ML estimates for real and hypothetical materials:

ML-r2SCAN predicts that the (001) facet of KNd2TaO6 (#12) (remark: 4f levels left out) has an ionisation energy of 4.28 eV.
ML-r2SCAN+rVV10 gives the (3-2-11) facet of Y6MnSn2S14 (#143) an ionisation energy of 5.31 eV.
ML-r2SCAN+rVV10 predicts that the (0001) facet of Mg2Bi2S5 (#164) has an ionisation energy of 6.58 eV.
ML-r2SCAN gives the (101) facet of Nd16C2O23 (#1) (remark: 4f levels left out) an ionisation energy of 4.47 eV.
ML-r2SCAN+rVV10 gives the (0001) facet of Ba2PdBr2 (#164) an ionisation energy of 5.55 eV.
ML-r2SCAN+rVV10 predicts that the (101) facet of Ca2SnTe4 (#62) has an ionisation energy of 5.12 eV.
ML-r2SCAN gives the (120) surface of Fe2ZrO5 (P-1) an ionisation energy of 5.70 eV.
ML-r2SCAN gives the (10-2) surface of Mn2SnGe3Se8 (P21) an ionisation energy of 5.22 eV.
ML-r2SCAN predicts that the (11-20) facet of SrZn4O5 (#156) has an ionisation energy of 4.73 eV.
ML-r2SCAN gives the (100) facet of Zn2Zr3Nb2O13 (#14) an ionisation energy of 6.95 eV.
ML-r2SCAN+rVV10 gives the (01-11) facet of Sr6Mg2Sb2Te5 (#164) an ionisation energy of 4.07 eV.
ML-r2SCAN gives the (13-1) facet of Hf3GeSi2O12 (#15) an ionisation energy of 7.40 eV.
ML-r2SCAN predicts that the (100) facet of AlSi2C2P (#36) has an ionisation energy of 5.55 eV.
ML-r2SCAN predicts that the (100) surface of PrTa3O9 (P21/m) (remark: 4f levels left out) has an ionisation energy of 6.93 eV.
ML-r2SCAN predicts that the (110) facet of K2Na3P3O10 (#15) has an ionisation energy of 5.45 eV.
ML-r2SCAN+rVV10 predicts that the (100) facet of NiGaAlS4 (#91) has an ionisation energy of 6.14 eV.
ML-r2SCAN predicts that the (101) facet of Sr3Be2O5 (#14) has an ionisation energy of 4.07 eV.
ML-r2SCAN gives the (10-11) surface of Pa2AmO7 (R-3m) an ionisation energy of 6.02 eV.
ML-r2SCAN+rVV10 predicts that the (0001) facet of TlAuS2 (#194) has an ionisation energy of 4.84 eV.
ML-r2SCAN gives the (101) facet of SrCdZn2O4 (#11) an ionisation energy of 4.89 eV.
ML-r2SCAN+rVV10 predicts that the (110) facet of Sr8Bi5Cl (#197) has an ionisation energy of 3.21 eV.
ML-r2SCAN gives the (11-20) facet of Al2CS (#164) an ionisation energy of 5.32 eV.
ML-r2SCAN predicts that the (101) surface of CaLaAlTiO6 (Pc) has an ionisation energy of 5.68 eV.
ML-r2SCAN gives the (110) facet of SrAgZnF6 (#15) an ionisation energy of 6.86 eV.